Estimated by a model fitted to DFT

[estimated HSE06] cubic CaF2, lutetium-silver pair (Lu_Ca–Ag_Ca): E_bind (positive means attraction) for neutral defects = 7.16 eV
[estimated HSE06] bixbyite In2O3 (Ia-3), Be on In's site next to Y on In's site: E_bind (positive means attraction) for (Be_In–Y_In)⁻ formed from Be_In⁻ + Y_In⁰ = 0.19 eV